Properties predicted by machine learning for possibly hypothetical materials (not calculations):

According to ML-r2SCAN+U shifted to the HSE06 gap, Y3Sc2Ga5Cu2O16 (Ia-3d) has an index of refraction at 589 nm of 1.98.
At the ML-r2SCAN+rVV10 shifted to the HSE06 gap level, C13H15ISiO3 (P-1) shows an index of refraction at 589 nm of 1.81.
At the ML-r2SCAN shifted to the HSE06 gap level, Cs2Ta4Bi2As10O39 (P1) shows an index of refraction at 589 nm of 1.82.
At the ML-r2SCAN shifted to the HSE06 gap level, Ba2IrH5 (I4mm) shows an index of refraction at 589 nm of 1.97.
At the ML-r2SCAN shifted to the HSE06 gap level, BiTa7V7ReO40 (P1) shows an index of refraction at 589 nm of 2.16.
At the ML-r2SCAN shifted to the HSE06 gap level, Sr2Ca4Mg3Se6S3 (P-1) shows an index of refraction at 589 nm of 2.26.
According to ML-r2SCAN shifted to the HSE06 gap with spin–orbit coupling, Ca5ZnGa6S15 (Ama2) has an index of refraction at 589 nm of 2.34.
According to ML-r2SCAN shifted to the HSE06 gap, Li2GaIO6 (R3) has an index of refraction at 589 nm of 1.91.
At the ML-r2SCAN+rVV10 shifted to the HSE06 gap level, B11H9N3O (P-1) shows an index of refraction at 589 nm of 1.83.
According to ML-r2SCAN+rVV10 shifted to the HSE06 gap, Se11H18Cl3S2NbO2 (P-1) has an index of refraction at 589 nm of 2.45.
At the ML-r2SCAN+rVV10 shifted to the HSE06 gap level, C18H18Br2F4N2Pd (P-1) shows an index of refraction at 589 nm of 1.81.
At the ML-r2SCAN+rVV10 shifted to the HSE06 gap level, Na2PbBr2F4 (C2/m) shows an index of refraction at 589 nm of 1.79.